Estimates, from a fitted model

For each compound: ML-estimated dielectric constant; ML-estimated band gap [electronvolts]; ML-estimated bulk modulus [GPa]; ML-estimated Debye temperature [kelvin]
Pb₂NiO₅, 18.0 1.3 144 305
Cs₉Ni₃H₄C₃O₈, 8.5 2.3 22.2 166
BeGaSiO₅H, 7.0 6.8 131 685
NdIO, 12.2 4.5 39.0 203
MoBiAgTeO₈, 25.6 2.6 77 291
KP₃, 8.9 2.1 14.5 234
Cd₄V₅NdO₁₈, 11.2 2.8 92 352
Cu₂LuO₄ (#166), 14.3 1.1 164 413